Estimates for ideal, clean interfaces

Crystal  Method  Remark  Result
In(101) with a NbGe2(10-10) overlayer  estimated r2SCAN+rVV10  -  work per unit area to separate the interface into two free surfaces 1.84 J m-2
trigonal La2O3(01-11) with a Fe(111) overlayer  estimated r2SCAN+rVV10  this method failed a lab check: work of separation  work per unit area to separate the interface into two free surfaces 1.7 J m-2
InAs(100) with a WC(10-10) overlayer  estimated r2SCAN+rVV10  this method failed a lab check: work of separation  work per unit area to separate the interface into two free surfaces 2.17 J m-2
Ba2NF(0001) with a Mg2Sn(111) overlayer  estimated r2SCAN+rVV10  -  work per unit area to separate the interface into two free surfaces 0.93 J m-2
HoMg(110) with a TaB2(0001) overlayer  estimated r2SCAN+rVV10  -  work per unit area to separate the interface into two free surfaces 3.82 J m-2
LaMg3(111) with a PtIn2(110) overlayer  estimated r2SCAN+rVV10  -  work per unit area to separate the interface into two free surfaces 2.34 J m-2
Fm-3m ErSb(100) on Pm-3m Ni3Ge(111)  estimated r2SCAN+rVV10  -  work per unit area to separate the interface into two free surfaces 2.11 J m-2
HfS3(001) with a TmIn3(110) overlayer  estimated r2SCAN+rVV10  this method failed a lab check: work of separation  work per unit area to separate the interface into two free surfaces 1.35 J m-2
Ca3PN(100) with a CdTe(100) overlayer  estimated r2SCAN+rVV10  -  work per unit area to separate the interface into two free surfaces 1.1 J m-2
Sc2S3(001) with a SrMg2N2(0001) overlayer  estimated r2SCAN+rVV10  -  work per unit area to separate the interface into two free surfaces 1.17 J m-2
CaI2(0001) with a PbSe(111) overlayer  estimated r2SCAN+rVV10  -  work per unit area to separate the interface into two free surfaces 0.21 J m-2
AlB2(0001) with a Cu3Al(001) overlayer  estimated r2SCAN+rVV10  -  work per unit area to separate the interface into two free surfaces 2.97 J m-2
Zn(0001) on LaOCl(001) (matlockite structure)  estimated r2SCAN+rVV10  this method failed a lab check: a work of adhesion's change between two substrates  reversible work per unit area to separate the interface into two free surfaces 0.34 J m-2
NbAs(101) with a ScPt(111) overlayer  estimated r2SCAN+rVV10  -  work per unit area to separate the interface into two free surfaces 2.62 J m-2
Pna21 MgGeN2(010) on Immm RbO(011)  estimated r2SCAN+rVV10  -  work per unit area to separate the interface into two free surfaces 0.39 J m-2
NdMg2(110) with a Ti(10-10) overlayer  estimated r2SCAN+rVV10  -  work per unit area to separate the interface into two free surfaces 2.76 J m-2
Fm-3m Au(111) on Pm-3m ScPt3(111)  estimated r2SCAN+rVV10  -  work per unit area to separate the interface into two free surfaces 3.04 J m-2
La2SiO5(100) with a RbTmO2(10-14) overlayer  estimated r2SCAN+rVV10  -  work per unit area to separate the interface into two free surfaces 1.26 J m-2
NiAl(111) with an Ir(100) overlayer  estimated r2SCAN+rVV10  -  work per unit area to separate the interface into two free surfaces 4.98 J m-2
CuInO2(01-12) with a TaC(100) overlayer  estimated r2SCAN+rVV10  this method failed a lab check: work of separation  work per unit area to separate the interface into two free surfaces 2.02 J m-2
Rh(111) on TiSi2(111) (C49 structure)  estimated r2SCAN+rVV10  this method has passed no lab check, and failed one on pairs that react  reversible work per unit area to separate the interface into two free surfaces 4.7 J m-2
BeTe(110) with a PbI2(0001) overlayer  estimated r2SCAN+rVV10  -  work per unit area to separate the interface into two free surfaces 0.15 J m-2
CoSi2(111) with a MnPt(110) overlayer  estimated r2SCAN+rVV10  -  work per unit area to separate the interface into two free surfaces 3.42 J m-2
KGa3(112) with a CoGa3(001) overlayer  estimated r2SCAN+rVV10  this method failed a lab check: work of separation  work per unit area to separate the interface into two free surfaces 2 J m-2
Pt3Si(10-1) with a PrPt2(100) overlayer  estimated r2SCAN+rVV10  -  work per unit area to separate the interface into two free surfaces 3.49 J m-2
Si2N2O(110) with a Li2CN2(101) overlayer  estimated r2SCAN+rVV10  -  work per unit area to separate the interface into two free surfaces 1.79 J m-2
Si2N2O(100) with an Al(111) overlayer  estimated r2SCAN+rVV10  this method failed a lab check: work of separation  work per unit area to separate the interface into two free surfaces 2.57 J m-2
YSi(010) with a LuPd(110) overlayer  estimated r2SCAN+rVV10  -  work per unit area to separate the interface into two free surfaces 1.71 J m-2
film of Mo(110) on rhombohedral perovskite-structured LaAlO3(11−20)  estimated r2SCAN+rVV10  this method failed a lab check: a work of adhesion's change between two substrates  reversible work per unit area to separate the interface into two free surfaces 1.87 J m-2
HfN(100) with a V3Sn(100) overlayer  estimated r2SCAN+rVV10  -  work per unit area to separate the interface into two free surfaces 3.15 J m-2
Ti2O3(11-20) with a TaAs2(10-1) overlayer  estimated r2SCAN+rVV10  -  work per unit area to separate the interface into two free surfaces 1.12 J m-2
FeSi(110) with a Zn(0001) overlayer  estimated r2SCAN+rVV10  this method failed a lab check: work of separation  work per unit area to separate the interface into two free surfaces 2.27 J m-2